Learned estimates of DFT results for known or invented materials (not first-principles results).

compound & space group & case & functional & remark & result \\
\hline
orthorhombic intermetallic PdPtHf & Pnma, No. 62 & - & ML-r2SCAN meta-GGA & - & free-carrier plasma frequency 3.52 eV \\
interface of InSb0.0625As0.9375 with ZnTe, (001) orientation, at the in-plane lattice constant of GaSb & - & - & ML-HSE06 with spin–orbit coupling & this method failed a lab check & band offset CBM(ZnTe) − CBM(InAs0.9375Sb0.0625) 1.56 eV \\
interface of CaGe0.5Zr0.5O3 with NaSb0.5Nb0.5O3, (001) orientation, at the in-plane lattice constant of KTaO3 & - & - & an ML model of a dielectric-dependent hybrid with spin–orbit coupling & this method failed a lab check & band offset VBM(CaZr0.5Ge0.5O3) − VBM(NaNb0.5Sb0.5O3) -0.12 eV \\
tetragonal intermetallic Mn2GaSn & P4/mmm, No. 123 & - & ML-r2SCAN meta-GGA & - & enthalpy of formation -0.06 eV/atom \\
non-crystalline In–Te–S (4 at.% In, 69 at.% Te and 27 at.% S) & - & - & ML-r2SCAN+rVV10 & a learned potential made the glass & formation energy per atom 0.06 eV/atom \\
triclinic C6H10CuN8O6 & P-1, No. 2 & - & ML-r2SCAN+rVV10 & - & estimated band-gap energy 1.70 eV \\
tetragonal magnesium manganese cobalt sulfide (MgMn2Co3S6) & I-42m, No. 121 & - & ML-HSE06 hybrid DFT & - & ion-clamped dielectric constant 5.78 \\
rhombohedral HgGa4P4Se & R3m, No. 160 & substitutional Ca impurity at the Hg site, under the most favorable growth conditions for the defect & ML-r2SCAN with HSE06 band edges & further charges may be stable & defect formation energy at mid-gap 1.42 eV \\
orthorhombic intermetallic ZrRu2Sn & Cmcm, No. 63 & - & ML-r2SCAN meta-GGA & - & estimated band-gap energy 0.00 eV \\
triclinic cadmium strontium arsenide (Cd3Sr4As2) & P-1, No. 2 & (1 0 -1) facet & ML-r2SCAN+rVV10 & - & vacuum work function 2.77 eV \\
Y8Si3PbTe4 & R-3m & - & ML-HSE06 hybrid DFT & - & estimated band-gap energy 0.00 eV \\
a-SiO2/a-HfO2 interface with U–Zr oxide interlayer (cation ratio 50:50) & - & - & ML-r2SCAN meta-GGA & a learned potential made the glass; this method failed a lab check; the HfO2 is largely crystalline & V_th shift -0.174 V \\
rhombohedral manganese rhenium osmium carbide (Mn8Re12Os5C10) & R-3c, No. 167 & - & ML-r2SCAN meta-GGA & - & bulk elastic modulus 296 GPa \\
orthorhombic Nd2CuO4 (neodymium cuprate) & Cmce, No. 64 & - & ML-r2SCAN meta-GGA & - & m_h* 0.83 m₀ \\
triclinic cobalt iron vanadium oxide (CoFeV4O12) & P1, No. 1 & (0 0 1) facet, from the bulk band edges & ML-HSE06 hybrid DFT & - & E_vac − E_VBM 6.76 eV \\
non-crystalline Ge–Sb–Te–Se (35 at.% Ge, 9 at.% Sb, 22 at.% Te and 34 at.% Se) & - & - & ML-r2SCAN+rVV10 & a learned potential made the glass & formation energy per atom -0.07 eV/atom \\